At the ML-r2SCAN meta-GGA level, intermetallic Sr<sub>3</sub>Au<sub>3</sub>Al<sub>2</sub> (Cmcm, No. 63) shows a shear modulus of 18.0 GPa.

According to ML-r²SCAN+rVV10, PdPb<sub>4</sub>H<sub>3</sub>O<sub>3</sub> (I4mm, No. 107) has a shear modulus of 15.3 GPa.

At the ML-r2SCAN meta-GGA level, NaEuO2 (C2/c) shows a shear modulus of 51 GPa.

At the ML-r2SCAN meta-GGA level, CdK<sub>2</sub>SiTe<sub>4</sub> (I-42m, No. 121) shows a shear modulus of 11.6 GPa.

According to ML-r2SCAN meta-GGA, Sr<sub>4</sub>NiO<sub>5</sub> (strontium nickel oxide) (R-3m, No. 166) has a shear modulus of 58 GPa.

At the ML-r2SCAN meta-GGA level, Ce<sub>2</sub>Au<sub>6</sub>Ge<sub>3</sub> (cerium gold germanide) (P-62m, No. 189) shows a shear modulus of 23.6 GPa.

At the ML-r2SCAN meta-GGA level, Fe<sub>3</sub>Ge<sub>2</sub>Si<sub>2</sub> (P4/mmm, No. 123) shows a shear modulus of 103 GPa.

According to ML-DFT-LDA, Cu3Ni14Se7S4 (Cm) has a shear modulus of 43.3 GPa.

According to ML-r²SCAN+rVV10, Ba2HgS3 (I4/mmm) has a shear modulus of 20.7 GPa.

According to ML-r2SCAN meta-GGA, intermetallic ScPd<sub>3</sub>In<sub>2</sub> (P4/mmm, No. 123) has a shear modulus of 38.2 GPa.

According to ML-r2SCAN meta-GGA, Ta3Ag6Sn2Te37Pb18 (P-4m2) has a shear modulus of 11.6 GPa.

According to ML-r2SCAN meta-GGA, Ru<sub>3</sub>SnFe<sub>2</sub>GaTi (Amm2, No. 38) has a shear modulus of 99 GPa.